Estimates, from a fitted model

compound | ML-estimated modulus of compression [GPa]
Au5PrClO11, 71
Sb2.97As0.03O2F5, 23.8
KEuCO3F, 46.9
GaCr2Sb, 85
HoLiO2, 108
V0.776Fe0.194Sb2, 91
CoC2, 259
SmNiF5, 79
NiTeH2O5, 92
MgNb2N, 163
Ba3H6C4N28, 26.7
MnAl2, 97
NaEu4(BN2)3, 84
AlGeTa, 154
Sb3NbSe6 (space group P6322, hexagonal), 34.7
Ba0.92Ni4Sn7.85Sb4.15, 83
YSi12Ru4, 174
Cu3Li (space group P63/mmc, hexagonal), 93
Y0.992Pr0.008As0.994P0.006O4, 142
Li2DyAl2 (space group P4/nmm), 48.4
Zn3Cs5F11, 32.7
BeGeP2, 93
TeCSCl2, 14.7
Mn2.6Ga0.6Pd0.4, 105